Machine-learning estimates, not calculations

the tetragonal YSi2 (001)/ScPd3 (100) interface was studied in ML-estimated r²SCAN+rVV10, where its interfacial work of separation equals 4.5 J m⁻².
Within ML-estimated r²SCAN+rVV10, the Co2FeAl (110)/Cu (110) interface is found to have an interfacial work of separation of 3.4 J m⁻².
P63/mmc Zr2InN(0001) on Pnma Sr2Ge(001) was studied in ML-estimated r²SCAN+rVV10 (remark: this method failed a lab check: work of separation), where its interfacial work of separation equals 1.7 J m⁻².
Within ML-estimated r²SCAN+rVV10, the CoSn2 (100)/W2B (211) interface is found to have an interfacial work of separation of 2.7 J m⁻².
the InS (101)/Bi2S3 (100) interface was studied in ML-estimated r²SCAN+rVV10, where its interfacial work of separation equals 0.4 J m⁻².
the Pb (111)/Ni2Si (001) interface was studied in ML-estimated r²SCAN+rVV10, where its interfacial work of separation equals 2.1 J m⁻².
Within ML-estimated r²SCAN+rVV10, the Ti3O (10-11)/Li (110) interface is found to have an interfacial work of separation of 1.7 J m⁻².
the Y-terminated YB2 (0001) (aluminium diboride type)/Pb (001) interface was studied in ML-estimated r²SCAN+rVV10 (remark: this method has passed no lab check, and failed one on pairs that react), where its interfacial work of separation equals 1.7 J m⁻².
Within ML-estimated r²SCAN+rVV10, the ErSb (100)/GeSb2Te4 (0001) interface (remark: this method failed a lab check: work of separation) is found to have an interfacial work of separation of 0.4 J m⁻².
the NbIr3 (100)/Pd3Te2 (010) interface was studied in ML-estimated r²SCAN+rVV10, where its interfacial work of separation equals 3.7 J m⁻².
the ScAuSn (110)/YScO3 (001) interface was studied in ML-estimated r²SCAN+rVV10, where its interfacial work of separation equals 1.7 J m⁻².
Within ML-estimated r²SCAN+rVV10, P63/mmc La(0001) on Pm-3m TbHg(110) is found to have an interfacial work of separation of 2.1 J m⁻².
Within ML-estimated r²SCAN+rVV10, I4/mmm WSi2(001) on Pnma TiB(101) is found to have an interfacial work of separation of 4.5 J m⁻².
Within ML-estimated r²SCAN+rVV10, the AuZn (111)/PtAl (111) interface is found to have an interfacial work of separation of 2.9 J m⁻².
Within ML-estimated r²SCAN+rVV10, the TaP (103)/RbO (011) interface (remark: this method failed a lab check: work of separation) is found to have an interfacial work of separation of 0.5 J m⁻².
the Ti5Si4 (101)/LaZn5 (11-21) interface was studied in ML-estimated r²SCAN+rVV10, where its interfacial work of separation equals 2.8 J m⁻².
the Nb2O5 (110) (B-type pentoxide type)/La (111) interface was studied in ML-estimated r²SCAN+rVV10 (remark: this method failed a lab check: a work of adhesion's change between two substrates), where its interfacial work of separation equals 2.9 J m⁻².
Within ML-estimated r²SCAN+rVV10, the SnO2 (110) (rutile type)/Pb (001) interface (remark: this method failed a lab check: a work of adhesion's change between two substrates) is found to have an interfacial work of separation of 1 J m⁻².
Within ML-estimated r²SCAN+rVV10, the ThGe (100)/Gd2BiO2 (001) interface is found to have an interfacial work of separation of 2.1 J m⁻².
P4/nmm PrSF(001) on Fm-3m Li2Te(111) was studied in ML-estimated r²SCAN+rVV10, where its interfacial work of separation equals 0.5 J m⁻².
Within ML-estimated r²SCAN+rVV10, the Co2Si (001)/MgPd (100) interface is found to have an interfacial work of separation of 3.1 J m⁻².
the Ba2MgWO6 (100)/orthorhombic CsPbBr3 (010) interface was studied in ML-estimated r²SCAN+rVV10, where its interfacial work of separation equals 1 J m⁻².
Pb(111) on LaAlO3(10−14) (rhombohedral perovskite structure) was studied in ML-estimated r²SCAN+rVV10 (remark: this method failed a lab check: a work of adhesion's change between two substrates), where its interfacial work of separation equals 0.5 J m⁻².
the ZrRh3 (110)/SnO (001) interface was studied in ML-estimated r²SCAN+rVV10 (remark: this method failed a lab check: work of separation), where its interfacial work of separation equals 2.2 J m⁻².
Within ML-estimated r²SCAN+rVV10, the ScGe2 (021)/Mg (0001) interface is found to have an interfacial work of separation of 1.7 J m⁻².
the CaSe (100)/MgBe2N2 (10-11) interface was studied in ML-estimated r²SCAN+rVV10, where its interfacial work of separation equals 0.4 J m⁻².
P63mc MoN(11-20) on R-3 La4Ti3O12(0001) was studied in ML-estimated r²SCAN+rVV10 (remark: this method failed a lab check: work of separation), where its interfacial work of separation equals 2.4 J m⁻².
Within ML-estimated r²SCAN+rVV10, the WB (001)/CaHI (001) interface (remark: this method failed a lab check: work of separation) is found to have an interfacial work of separation of 0.2 J m⁻².
Within ML-estimated r²SCAN+rVV10, the Ca3SiO (110)/ZnWO4 (110) interface is found to have an interfacial work of separation of 1.8 J m⁻².
Within ML-estimated r²SCAN+rVV10, the Ti3B4 (001)/BaTe (100) interface (remark: this method failed a lab check: work of separation) is found to have an interfacial work of separation of 0.9 J m⁻².
the ThSe (100)/WB2 (10-12) interface was studied in ML-estimated r²SCAN+rVV10, where its interfacial work of separation equals 2.5 J m⁻².
the Cu (100)/Zn2V2O7 (110) interface was studied in ML-estimated r²SCAN+rVV10 (remark: this method failed a lab check: work of separation), where its interfacial work of separation equals 1.2 J m⁻².